Q: What does ML-r2SCAN+U give for CaMnSnO4 (space group Imma, #74)?
A: The predicted dE_g/d ln V is -0.33 eV.

Q: What does ML-r2SCAN+rVV10 give for silver pertechnetate (AgTcO4) (space group I41/a, #88)?
A: The predicted dE_g/d ln V is 4.48 eV.

Task: estimate the ML-r2SCAN+rVV10 result for Hg2CdSe2S (space group Cmc21, #36).
Answer: predicted dE_g/d ln V -1.83 eV

Q: What does ML-r2SCAN+rVV10 give for BaMg2Sb2 (space group I4/mmm, #139)?
A: The predicted dE_g/d ln V is 2.52 eV.

Task: estimate the ML-DFT-r2SCAN result for barium disilicate (BaSi2O5) (space group C2/c, #15).
Answer: predicted dE_g/d ln V -4.19 eV

Q: What does ML-DFT-r2SCAN give for Ba2LiAuO4 (space group C2/m)?
A: The predicted dE_g/d ln V is -0.44 eV.

Task: estimate the ML-r2SCAN+rVV10 result for Tl9SmTe6 (space group I4/m) (remark: 4f levels left out).
Answer: predicted dE_g/d ln V 3.03 eV

Task: estimate the ML-DFT-r2SCAN result for Mg4CdZnNiO7 (space group R3m, #160).
Answer: predicted dE_g/d ln V -2.37 eV

Q: What does ML-DFT-r2SCAN give for BaRu2O6 (space group Pbam, #55)?
A: The predicted dE_g/d ln V is 0.72 eV.

Q: What does ML-DFT-r2SCAN give for BaSrAg2Te2F2 (space group P4mm, #99)?
A: The predicted dE_g/d ln V is -3.39 eV.

Task: estimate the ML-r2SCAN+U result for Ni(SO4)2 (space group C2/m, #12).
Answer: predicted dE_g/d ln V 0.33 eV

Task: estimate the ML-r2SCAN+rVV10 result for Ra2ZnSbAs (space group P21/m).
Answer: predicted dE_g/d ln V 1.30 eV

Task: estimate the ML-DFT-r2SCAN result for YLuO3 (space group R-3c, #167).
Answer: predicted dE_g/d ln V -2.34 eV

Task: estimate the ML-DFT-r2SCAN result for Ba2Ca(YO3)2 (space group C2/c).
Answer: predicted dE_g/d ln V 0.01 eV

Task: estimate the ML-DFT-r2SCAN result for YP2S4 (space group Imm2).
Answer: predicted dE_g/d ln V 0.80 eV

Task: estimate the ML-r2SCAN+U result for Gd2Zr2O7 (space group I41/a).
Answer: predicted dE_g/d ln V 1.34 eV

Q: What does ML-r2SCAN+U give for HgMn5Cl12 (space group C2/m, #12)?
A: The predicted dE_g/d ln V is 1.06 eV.

Task: estimate the ML-r2SCAN+rVV10 result for C10H5ClO3 (space group P1).
Answer: predicted dE_g/d ln V 1.64 eV

Task: estimate the ML-r2SCAN+rVV10 result for Ra3AlCr2In3Te12 (space group Pmm2, #25).
Answer: predicted dE_g/d ln V 0.12 eV

Q: What does ML-r2SCAN+rVV10 give for LiIn3S5 (space group P1, #1)?
A: The predicted dE_g/d ln V is -0.60 eV.

Task: estimate the ML-DFT-r2SCAN result for MgSe2 (space group Pm-3n, #223).
Answer: predicted dE_g/d ln V 0.26 eV

Q: What does ML-r2SCAN+rVV10 give for C3H7O8Sb (space group P21/m, #11)?
A: The predicted dE_g/d ln V is 1.84 eV.

Q: What does ML-r2SCAN+U give for CeMnFeO5 (space group C2/c, #15)?
A: The predicted dE_g/d ln V is 0.31 eV.

Q: What does ML-r2SCAN+rVV10 give for Li6SiSeO4 (space group I4, #79)?
A: The predicted dE_g/d ln V is -4.45 eV.

Task: estimate the ML-r2SCAN+rVV10 result for C20H30MnN16O4S2 (space group P-1, #2).
Answer: predicted dE_g/d ln V 1.12 eV

Q: What does ML-r2SCAN+rVV10 give for Ge4H8CaO10As2 (space group P2/c, #13)?
A: The predicted dE_g/d ln V is -0.35 eV.

Task: estimate the ML-DFT-r2SCAN result for FrCd(NO2)3 (space group R3, #146).
Answer: predicted dE_g/d ln V 1.58 eV

Q: What does ML-DFT-r2SCAN give for TlScPdF6 (space group P-31c)?
A: The predicted dE_g/d ln V is 1.42 eV.

Q: What does ML-DFT-r2SCAN give for SrMgAsF (space group P4/nmm, #129)?
A: The predicted dE_g/d ln V is -0.05 eV.

Q: What does ML-r2SCAN+rVV10 give for Mg5TeSe4 (space group I4/mmm, #139)?
A: The predicted dE_g/d ln V is -1.14 eV.

Task: estimate the ML-r2SCAN+U result for Y2NiTiO6 (space group P21/c).
Answer: predicted dE_g/d ln V 1.15 eV

Q: What does ML-DFT-r2SCAN give for Ca3HfTi2O9 (space group P-3m1)?
A: The predicted dE_g/d ln V is -2.74 eV.